Surrogate-model predictions

We ran ML-r2SCAN+rVV10 on P63/mmc Pr(0001) on R-3m AgInO2(11-20) (remark: this method failed a lab check: work of separation) and found that its separation work is 2.82 J m⁻².
When the SrSn(010) [Cmcm]/Sn(101) [I41/amd] interface is calculated with ML-r2SCAN+rVV10, the separation work is 0.96 J m⁻².
We ran ML-r2SCAN+rVV10 on the ThP(100) [Fm-3m]/TiGa3(001) [I4/mmm] interface and found that its separation work is 1.98 J m⁻².
We ran ML-r2SCAN+rVV10 on Fm-3m InTe(110) on Fm-3m ThGe(100) and found that its separation work is 1.15 J m⁻².